Ti3AlN (110) (Pm-3m) on an AuSn (0001) (P6_3/mmc) substrate
functional: ML-r²SCAN+rVV10
remark: this method failed a lab check
work of separation: 3.79 J/m²

OsSi (100) (P2_13) on a Sb2TeSe2 (0001) (R3m) substrate
functional: ML-r²SCAN+rVV10
remark: this method failed a lab check
work of separation: 1.25 J/m²

ScAl3N4 (010) (Cm) [wurtzite (11-20)] on a CuGaS2 (110) (I-42d) substrate
functional: ML-r²SCAN+rVV10
remark: this method failed a lab check
work of separation: 1.23 J/m²

Pd (110) (Fm-3m) on a ZnAl2O4 (100) (Fd-3m) substrate, coincidence cell 2
functional: ML-r²SCAN+rVV10
remark: this method failed a lab check
work of separation: 1.78 J/m²

TiN (100) (Fm-3m) on a PdP2 (100) (Pa-3) substrate
functional: ML-r²SCAN+rVV10
remark: this method failed a lab check
work of separation: 1.39 J/m²

Pnma ZrPtGe(101) on P3121 Se(10-10)
functional: ML-r²SCAN+rVV10
remark: this method failed a lab check
work of separation: 2.61 J/m²

AlInP2 (100) (P-4m2) [zincblende (110)] on a ZnGeP2 (110) (I-42d) substrate, coincidence cell 2
functional: ML-r²SCAN+rVV10
remark: this method failed a lab check
work of separation: 2.01 J/m²

ScAs (100) (Fm-3m) on an YF3 (101) (Pnma) substrate
functional: ML-r²SCAN+rVV10
remark: this method failed a lab check
work of separation: 0.71 J/m²

R-3c IrF3(10-14) on F-43m InAs(110), fit 2
functional: ML-r²SCAN+rVV10
remark: this method failed a lab check
work of separation: 2.25 J/m²

I41/a SrWO4(001) on P63/mmc WS2(0001)
functional: ML-r²SCAN+rVV10
remark: this method failed a lab check
work of separation: 0.31 J/m²

InGaN2 (110) (Pmc2_1) [wurtzite (10-10)] on a FeP2 (010) (Pnnm) substrate
functional: ML-r²SCAN+rVV10
remark: this method failed a lab check
work of separation: 2.01 J/m²

SrCO3 (001) (Pnma) on a ZrOS (100) (P2_13) substrate
functional: ML-r²SCAN+rVV10
remark: this method failed a lab check
work of separation: 1.45 J/m²